In place of calculations or measurements, all entries below give a machine-learned model's estimate of what the named method would yield. Some random noise has been added.

Density functional theory with ML-HSE puts the sequential binding energy (energy with which the preformed neutral cluster holds one further neutral interstitial) for an interstitial silver atom trapped by a monovacancy with four B substituted in its first shell in diamond cubic silicon at 3.75 eV.
Q: What is the ML-HSE capture energy (drop in energy on adding one neutral interstitial to the neutral cluster) for lithium at an interstitial site added to a dopant-vacancy complex of composition TeV in diamond-cubic Ge? A: about 1.5 eV.
The ML-HSE result for the binding energy (positive if they attract) (between neutral defects) of an arsenic–tantalum defect pair (As_Ge–Ta_i) in zinc-blende Si0.5Ge0.5 (F-43m, no. 216, long-range-ordered alloy) is 0.5 eV.
For an extra chromium atom between lattice sites bound to a dopant-vacancy complex of composition Te2V in α-Ge (remark: all defects neutral), ML-HSE gives the stepwise interstitial binding energy as 1.8 eV.
We consider a Ru–Li defect pair (Ru_Ge–Li_i) in diamond-cubic germanium, for which the ML-HSE E_bind (positive = bound) for neutral defects is about 1.17 eV.
Estimated E_b for neutral defects (positive if bound) for the ruthenium–beryllium complex (Ru_i–Be_Si) in Si (ML-HSE): about 2.3 eV.
With ML-HSE, the interstitial-to-cluster binding energy for a single gold interstitial bound to a cluster of four N substituted next to a vacancy in diamond cubic Si (Fd-3m) (remark: all defects neutral) is 1.8 eV.
For reference, the ML-HSE binding energy (positive if they attract) (between neutral defects) for the B(i)–Zr(Si) center in Si (silicon) is 3.8 eV.
For the binding energy Eb (> 0 is attractive) for neutral defects of Zn_Ge–Ti_Ge in α-Ge, ML-HSE yields 0.22 eV.
Going by ML-HSE, the attachment energy (one extra neutral interstitial joining a neutral cluster, positive if bound) for the defect in diamond cubic Si (Fd-3m) made by adding interstitial sulfur to a complex of one vacancy and one S on adjoining lattice sites should be 5.32 eV.
